Estimated by a model fitted to DFT

{"formula": "PaN(111) grown on Si(111)", "xc": "ML-predicted r2SCAN+rVV10", "remark": "this method failed a lab check: work of separation", "ideal work of separation [J/m^2]": 3.12}
{"formula": "Pm-3m TmAu(110) on Fd-3m LaNi2(100)", "xc": "ML-predicted r2SCAN+rVV10", "ideal work of separation [J/m^2]": 2.46}
{"formula": "LaScO₃(001) grown on ZnSe(100)", "xc": "ML-predicted r2SCAN+rVV10", "ideal work of separation [J/m^2]": 0.93}
{"formula": "Ir₂Si(001) grown on Hf₃Te₂(001)", "xc": "ML-predicted r2SCAN+rVV10", "ideal work of separation [J/m^2]": 0.97}
{"formula": "AgMg(110) on a ZnO(112̄0) (wurtzite structure) substrate", "xc": "ML-predicted r2SCAN+rVV10", "remark": "this method failed a lab check: a work of adhesion's change between two substrates", "ideal work of separation [J/m^2]": 1.69}
{"formula": "Pm-3m NdCd(100) on R-3m Ca2PI(10-14)", "xc": "ML-predicted r2SCAN+rVV10", "remark": "this method failed a lab check: work of separation", "ideal work of separation [J/m^2]": 0.92}
{"formula": "Ti₂AlN(0001) grown on LaPb₃(110)", "xc": "ML-predicted r2SCAN+rVV10", "ideal work of separation [J/m^2]": 2.75}
{"formula": "Zr₃GeO₈(001) grown on hexagonal BN(0001)", "xc": "ML-predicted r2SCAN+rVV10", "ideal work of separation [J/m^2]": 0.38}
{"formula": "ScAl₃(111) grown on CsS(010)", "xc": "ML-predicted r2SCAN+rVV10", "remark": "this method failed a lab check: work of separation", "ideal work of separation [J/m^2]": 1.02}
{"formula": "Ag(110) grown on cubic GeTe(111)", "xc": "ML-predicted r2SCAN+rVV10", "remark": "this method failed a lab check: work of separation", "ideal work of separation [J/m^2]": 1.06}
{"formula": "Pmmn TaNi3(010) on Pm-3m TiRe(110)", "xc": "ML-predicted r2SCAN+rVV10", "ideal work of separation [J/m^2]": 5.17}
{"formula": "ScB₁₂(110) grown on YNiSb(110)", "xc": "ML-predicted r2SCAN+rVV10", "remark": "this method failed a lab check: work of separation", "ideal work of separation [J/m^2]": 2.69}
{"formula": "PrCd(110) grown on SrCl₂(110)", "xc": "ML-predicted r2SCAN+rVV10", "remark": "this method failed a lab check: work of separation", "ideal work of separation [J/m^2]": 0.59}
{"formula": "Fm-3m ErAs(100) on P63/mmc AuSn(10-11)", "xc": "ML-predicted r2SCAN+rVV10", "ideal work of separation [J/m^2]": 1.3}
{"formula": "R-3m RbSmS2(10-11) on I-42d AgAlS2(110)", "xc": "ML-predicted r2SCAN+rVV10", "ideal work of separation [J/m^2]": 0.58}
{"formula": "cubic HfO₂(111) grown on 6H SiC(0001)B", "xc": "ML-predicted r2SCAN+rVV10", "ideal work of separation [J/m^2]": 2.35}
{"formula": "BaNbO₃(110) grown on Al(111)", "xc": "ML-predicted r2SCAN+rVV10", "ideal work of separation [J/m^2]": 1.21}
{"formula": "Ru(0001) grown on Fe(110)", "xc": "ML-predicted r2SCAN+rVV10", "ideal work of separation [J/m^2]": 5.51}
{"formula": "MoN(101̄0) grown on AgIn₅Se₈(001)", "xc": "ML-predicted r2SCAN+rVV10", "remark": "this method failed a lab check: work of separation", "ideal work of separation [J/m^2]": 0.79}
{"formula": "LaRh₂(111) grown on ScSe(100)", "xc": "ML-predicted r2SCAN+rVV10", "ideal work of separation [J/m^2]": 1.54}
{"formula": "WN(0001) grown on Pd₃Te₂(010)", "xc": "ML-predicted r2SCAN+rVV10", "ideal work of separation [J/m^2]": 2.99}
{"formula": "ScAl₃(110) grown on CuAlTe₂(110)", "xc": "ML-predicted r2SCAN+rVV10", "remark": "this method failed a lab check: work of separation", "ideal work of separation [J/m^2]": 1.48}
{"formula": "Pmn21 Te2SO7(010) on R-3m RbLaS2(10-14)", "xc": "ML-predicted r2SCAN+rVV10", "ideal work of separation [J/m^2]": 0.24}
{"formula": "I41/amd HfSiO4(101) on Fm-3m SrF2(111)", "xc": "ML-predicted r2SCAN+rVV10", "ideal work of separation [J/m^2]": 1}
{"formula": "ZrRh₃(110) grown on Pt₃Si(111̄)", "xc": "ML-predicted r2SCAN+rVV10", "ideal work of separation [J/m^2]": 4.01}
{"formula": "NiAl(110) on an YAlO₃(010) (orthorhombic perovskite structure) substrate", "xc": "ML-predicted r2SCAN+rVV10", "remark": "this method failed a lab check: a work of adhesion's change between two substrates", "ideal work of separation [J/m^2]": 2.04}
{"formula": "Y₅Ge₃(101̄0) grown on Tm(101̄1)", "xc": "ML-predicted r2SCAN+rVV10", "ideal work of separation [J/m^2]": 2.37}
{"formula": "MoP(101̄0) grown on Ta₃Al₂C(100)", "xc": "ML-predicted r2SCAN+rVV10", "ideal work of separation [J/m^2]": 3.52}
{"formula": "GdSb(100) grown on 4H SiC(0001)B", "xc": "ML-predicted r2SCAN+rVV10", "remark": "this method failed a lab check: work of separation", "ideal work of separation [J/m^2]": 2.4}
{"formula": "GdScO₃(001) grown on AgCuS(010)", "xc": "ML-predicted r2SCAN+rVV10", "ideal work of separation [J/m^2]": 0.99}
{"formula": "I4/mmm TiGa3(001) on Pn-3m Ag2O(100)", "xc": "ML-predicted r2SCAN+rVV10", "remark": "this method failed a lab check: work of separation", "ideal work of separation [J/m^2]": 3.98}
{"formula": "Nb(110) on Li2O(110) (antifluorite structure)", "xc": "ML-predicted r2SCAN+rVV10", "remark": "this method failed a lab check: a work of adhesion's change between two substrates", "ideal work of separation [J/m^2]": 1.71}